Estimated by a model fitted to DFT

The O vacancy paired with an interstitial Li atom at nearest-neighbour distance in monoclinic HfO2 was studied in estimated HSE06, where its binding energy, neutral complex from neutral partners equals 1.35 eV. A V_As vacancy beside P replacing an Al atom in B3 AlAs was studied in estimated HSE06, where its binding energy (positive if they attract) (P_Al(0) + v_As(+1) → P_Al–v_As(+1)) equals 1.72 eV. The P_Si-Sn_Si pair in 4H-SiC (P63mc) was studied in surrogate HSE06, where its binding energy evaluated at the conduction band's bottom equals 0.03 eV. The Se_N substitutional defect paired with Sn at a site normally held by B at nearest-neighbour distance in h-BN was studied in ML-HSE06, where its binding energy of the neutral pair equals 3.44 eV. Ga on Hf's site next to Te on O's site in HfZrO4 (Pc) (an ordered alloy) was studied in estimated HSE06, where its complex binding energy for total charge +3 equals 2.65 eV. A S atom occupying a N site next to interstitial Fe in wurtzite GaN (P63mc) was studied in surrogate HSE06, where its binding energy (positive if they attract) (S_N(+1) + Fe_i(0) → S_N–Fe_i(+1)) equals 0.03 eV. A nearest-neighbor pair of an extra, interstitial chlorine atom and substitutional magnesium on the germanium sublattice in α-quartz GeO2 was studied in ML-predicted HSE06, where its binding energy (positive if they attract) (Fermi level at the conduction band's bottom) equals -0.31 eV. The As_O-F_i complex in rutile SnO2 was studied in surrogate HSE06 (remark: shallow levels aren't counted), where its ε(+2/0) above the valence band maximum equals 1.75 eV. Sn on C's site next to interstitial Cu in diamond was studied in ML-HSE06, where its binding energy (positive if they attract) (Fermi level at the valence band's top) equals 0.01 eV. Within ML-predicted HSE06, Be on Ga's site next to Li on Ga's site in zinc-blende GaAs is found to have a binding energy (positive if they attract) (Be_Ga(-1) + Li_Ga(0) → Be_Ga–Li_Ga(-1)) of 0.08 eV. Al-site Mn with an adjacent Al vacancy [-4] in Al2O3 (θ-phase) was studied in estimated r2SCAN, where its activation energy for migration equals 2.46 eV. W substituting for Si directly beside a single O vacancy in HfSiO4 (I41/amd) was studied in estimated HSE06 (remark: shallow levels aren't counted), where its -1/-2 charge-state transition energy above the VBM equals 5.73 eV. Within estimated HSE06, interstitial W atoms in the +6 charge state in Cu2O (Pn-3m) (cuprite) is found to have an activation energy for migration of 1.42 eV. Be in place of one Ge atom next to interstitial H in diamond-cubic Ge was studied in surrogate HSE06, where its binding energy (positive if they attract) (between neutral defects) equals 1.79 eV. Within estimated HSE06, a complex of a C atom occupying a Ti site and La on the Ti site in rutile (TiO2) is found to have a binding energy (positive if they attract) (C_Ti(+1) + La_Ti(+1) → C_Ti–La_Ti(+2)) of 1.02 eV. The P_N-Si_i pair in β-Si3N4 was studied in ML-HSE06, where its association energy for P_N(0) + Si_i(+2) → P_N–Si_i(+2) equals 1.18 eV. Within ML-estimated HSE06, Ga on the Si sublattice next to Be at a site normally held by Si in silicon is found to have a pair binding energy (Be_Si(-2) + Ga_Si(-1) + 2 h⁺ → Be_Si–Ga_Si(-1)) of 0.3 eV. Within ML-HSE06, Li on Si's site next to Mg on Si's site in quartz (SiO2) (P3221) is found to have a binding energy associated with Li_Si(+1) + Mg_Si(0) → Li_Si–Mg_Si(+1) of 3.84 eV. Within surrogate r2SCAN, carbon migration by the interstitial mechanism in ZnSe (F-43m) (zinc-blende, charge +2) is found to have a rate-limiting migration barrier of 0.88 eV. The +2 state of Co(i) in ZnTe (F-43m) (zinc-blende) was studied in ML-estimated HSE06, where its migration barrier equals 0.51 eV. Al on the Zn sublattice next to the Ti_Zn substitutional defect in wurtzite ZnO was studied in ML-HSE06 (remark: shallow levels aren't counted), where its +3/+2 level below the conduction band minimum equals 0.64 eV. Cl on S's site next to interstitial Cl in 2H-MoS2 was studied in ML-estimated HSE06, where its binding energy, neutral complex from neutral partners equals 0.82 eV. Within ML-predicted HSE06, the B_Zr-Sr_Zr pair in monoclinic ZrO2 (P21/c) (remark: shallow levels aren't counted) is found to have a ε(-1/-3) above the valence band maximum of 1.98 eV. A nearest-neighbor pair of interstitial manganese and aluminum in place of one gallium atom in beta-Ga2O3 (C2/m) was studied in surrogate HSE06 (remark: shallow levels aren't counted), where its thermodynamic charge transition level (+1/0) from the valence band equals 3.58 eV.